Values estimated by a neural network for real and hypothetical materials (not simulated directly):

With ML-r2SCAN+rVV10 with HSE06 band edges, we obtain for Ni(111) on a LiTaO3(11−20) (lithium niobate type) substrate an n-type SBH of 1.56 eV. With ML-r2SCAN+rVV10 with HSE06 band edges, we obtain for Zn(0001) on a PbWO4(001) (scheelite type) substrate an n-type SBH of 1.03 eV. Calculations on Ir(111) on an YTaO4(−111) (M′-fergusonite type) substrate with ML-r2SCAN+rVV10 with HSE06 band edges yield an n-type SBH of 2.41 eV. With ML-r2SCAN+rVV10 with HSE06 band edges, we obtain for La(001) on Al2O3(11−20) (corundum structure) an n-type SBH of 2.50 eV. With ML-r2SCAN+rVV10 with HSE06 band edges, we obtain for Fe(110) on a Sr-terminated SrHfO3(010) (orthorhombic perovskite type) substrate an n-type SBH of 1.94 eV. Calculations on Pd(111) on a TiO2(001) (brookite structure) substrate with ML-r2SCAN+rVV10 with HSE06 band edges yield an n-type SBH of 1.07 eV. With ML-r2SCAN+rVV10 with HSE06 band edges, we obtain for Al(111) on a ZrO2(210) (polar orthorhombic hafnia structure) substrate an n-type SBH of 1.32 eV. With ML-r2SCAN+rVV10 with HSE06 band edges, we obtain for Pd(001) on an YOF(0001) (rhombohedral oxyfluoride type) substrate an n-type SBH of 3.67 eV. With ML-r2SCAN+rVV10 with HSE06 band edges, we obtain for Sn(100) on a B2O3(01−11) (trigonal boria type) substrate an n-type SBH of 3.02 eV. Calculations on Co(0001) on CeO2(111) (fluorite structure) with ML-r2SCAN+rVV10 with HSE06 band edges yield an n-type SBH of 0.77 eV. Calculations on Pd(001) on a HfSiO4(101) (zircon type) substrate with ML-r2SCAN+rVV10 with HSE06 band edges yield an n-type SBH of 4.31 eV. With ML-r2SCAN+rVV10 with HSE06 band edges, we obtain for Pb(111) on BaWO4(101) (scheelite structure) an n-type SBH of 2.71 eV. Calculations on Mg(0001) on a CaTiO3(100) (orthorhombic perovskite type) substrate with ML-r2SCAN+rVV10 with HSE06 band edges yield an n-type SBH of -0.02 eV. With ML-r2SCAN+rVV10 with HSE06 band edges, we obtain for Pb(111) on a CdF2(110) (fluorite type) substrate an n-type SBH of 0.54 eV. With ML-r2SCAN+rVV10 with HSE06 band edges, we obtain for Li(110) on a BaO-terminated BaZrO3(001) (cubic perovskite type) substrate an n-type SBH of 0.64 eV. Calculations on Ag(001) on LaPO4(010) (monazite structure) with ML-r2SCAN+rVV10 with HSE06 band edges yield an n-type SBH of 3.41 eV.